formula, symmetry, theory, Abbe number
sodium trifluoroberyllate, "C2/c, No. 15", ML-r2SCAN shifted to the HSE06 gap, 130
MgAg2ZnF8, "P-1, No. 2", ML-r2SCAN shifted to the HSE06 gap, 8.0
Ce2Te2Se5S5, "C2/c, No. 15", ML-r2SCAN shifted to the HSE06 gap, 5.73
Cs2RbHgF4, P2/m, ML-r2SCAN shifted to the HSE06 gap, 27.5
PbBi2O4, "P2_1, No. 4", ML-r2SCAN shifted to the HSE06 gap, 13.6
CsUO2(SeO3)N, "P2_1/c, No. 14", ML-r2SCAN shifted to the HSE06 gap, 31.2
Sr2IBrF2, "P4mm, No. 99", ML-r2SCAN+rVV10 shifted to the HSE06 gap, 36.8
SrLa2ErGaCuO8, "Cc, No. 9", ML-r2SCAN with independent particles and HSE06's gap, 23.2
K3SnF7, "Cm, No. 8", ML-r2SCAN shifted to the HSE06 gap, 91
SrAg2ZnF6, "P2_1/c, No. 14", ML-r2SCAN shifted to the HSE06 gap, 56.3
K2RbTlF4, "P2/m, No. 10", ML-r2SCAN shifted to the HSE06 gap + SOC, 35.2
Cs3Ir(NO2)6, "R-3m, No. 166", ML-r2SCAN shifted to the HSE06 gap, 25.5
Ra2SrSn12O27, C2, ML-r2SCAN shifted to the HSE06 gap, 34.4
Mg3Be3TlN5, "P6_3/m, No. 176", ML-r2SCAN shifted to the HSE06 gap, 10.5
AlTa2O5N, "Cmmm, No. 65", ML-r2SCAN+U shifted to the HSE06 gap, 18.9
CuBe2CoO4, P-3m1, ML-r2SCAN+U shifted to the HSE06 gap, 16.5
YPd2Cl11, "I4/mcm, No. 140", ML-r2SCAN shifted to the HSE06 gap, 4.81
Cs2SrCaI6, "P2_1/c, No. 14", ML-r2SCAN shifted to the HSE06 gap, 25.9
C18H18N8FeO2, P-1, ML-r2SCAN+rVV10 shifted to the HSE06 gap, 17.1
CaBiGaB2O7, Cmm2, ML-r2SCAN shifted to the HSE06 gap, 36.0
RbLiThBr6, "P-31c, No. 163", ML-r2SCAN+rVV10 shifted to the HSE06 gap, 33.3
LiCu(IO3)3, "P-1, No. 2", ML-r2SCAN shifted to the HSE06 gap, 35.0
K2BaCoI2O8, P-3, ML-r2SCAN+U shifted to the HSE06 gap, 28.8
RbAg(BF4)2, "R-3, No. 148", ML-r2SCAN shifted to the HSE06 gap, 114